Neural-network predictions.

According to an ML model of a dielectric-dependent hybrid with spin–orbit coupling, KNbO3/SrZrxTi1−xO3 (x = 0.75), strained to PbZr0.75Ti0.25O3 (001) (remark: this method failed a lab check) has a hole barrier from the first layer into the second of 0.50 eV. According to an ML model of a dielectric-dependent hybrid with spin–orbit coupling, KTaO3/Ba0.5Ca0.5Hf0.75Ti0.25O3, strained to BiScO3 (001) (remark: this method failed a lab check) has a hole barrier from the first layer into the second of 0.22 eV. According to an ML model of a dielectric-dependent hybrid with spin–orbit coupling, BaSnxTi1−xO3 (x = 0.25)/KTaxNb1−xO3 (x = 0.75), strained to PbHfO3 (001) (remark: this method failed a lab check) has a hole barrier from the first layer into the second of -0.02 eV. According to an ML model of a dielectric-dependent hybrid with spin–orbit coupling, LaAlO3/CaSnO3, strained to Ca0.5Pb0.5Zr0.5Ge0.5O3 (001) (remark: this method failed a lab check) has a hole barrier from the first layer into the second of 0.85 eV. According to an ML model of a dielectric-dependent hybrid with spin–orbit coupling, CaSnO3/Ba0.5Ca0.5Hf0.75Ge0.25O3, strained to LSAT (001) (remark: this method failed a lab check) has a hole barrier from the first layer into the second of -0.42 eV. At the ML model of a dielectric-dependent hybrid with spin–orbit coupling level, β-(InxGa1−x)2O3 (x = 0.25)/β-(AlxIn1−x)2O3 (x = 0.75), strained to β-Ga2O3 (001) (remark: this method failed a lab check) shows a hole barrier from the first layer into the second of 0.40 eV. At the ML model of a dielectric-dependent hybrid with spin–orbit coupling level, β-Al1.25In0.5Ga0.25O3/β-Al1.25In0.25Ga0.5O3 on β-Al1.25In0.5Ga0.25O3(−201) (remark: this method failed a lab check) shows a hole barrier from the first layer into the second of 0.22 eV. According to an ML model of a dielectric-dependent hybrid with spin–orbit coupling, AgNbO3/YInO3 on SrTiO3(001) (remark: this method failed a lab check) has a hole barrier from the first layer into the second of 0.76 eV. At the ML model of a dielectric-dependent hybrid with spin–orbit coupling level, SrZrxTi1−xO3 (x = 0.25)/SrGeO3, strained to KTaO3 (001) (remark: this method failed a lab check) shows a hole barrier from the first layer into the second of -0.18 eV. According to an ML model of a dielectric-dependent hybrid with spin–orbit coupling, Ba0.5Sr0.5Zr0.25Sn0.75O3/SrSnO3, strained to PrScO3 (001) (remark: this method failed a lab check) has a hole barrier from the first layer into the second of 0.06 eV. According to an ML model of a dielectric-dependent hybrid with spin–orbit coupling, β-Al1.25In0.5Ga0.25O3/β-(AlxGa1−x)2O3 (x = 0.75), strained to β-Al0.5In0.25Ga1.25O3 (001) (remark: this method failed a lab check) has a hole barrier from the first layer into the second of 0.19 eV. According to an ML model of a dielectric-dependent hybrid with spin–orbit coupling, β-Al0.25In0.25Ga1.5O3/β-AlInxGa1−xO3 (x = 0.25), strained to β-Al0.5Ga1.5O3 (010) (remark: this method failed a lab check) has a hole barrier from the first layer into the second of 0.11 eV. According to an ML model of a dielectric-dependent hybrid with spin–orbit coupling, PbSnO3/PbHfxTi1−xO3 (x = 0.5), strained to BaSnO3 (001) (remark: this method failed a lab check) has a hole barrier from the first layer into the second of -0.35 eV. According to an ML model of a dielectric-dependent hybrid with spin–orbit coupling, β-(AlxGa1−x)2O3 (x = 0.375)/β-AlGaO3, strained to β-In0.25Ga1.75O3 (−201) (remark: this method failed a lab check) has a hole barrier from the first layer into the second of 0.07 eV. At the ML model of a dielectric-dependent hybrid with spin–orbit coupling level, SrHfO3/KNbO3, strained to BaTiO3 (001) (remark: this method failed a lab check) shows a hole barrier from the first layer into the second of -0.42 eV. At the ML model of a dielectric-dependent hybrid with spin–orbit coupling level, BaxSr1−xTiO3 (x = 0.5)/KNbO3, strained to KTaO3 (001) (remark: this method failed a lab check) shows a hole barrier from the first layer into the second of 0.19 eV.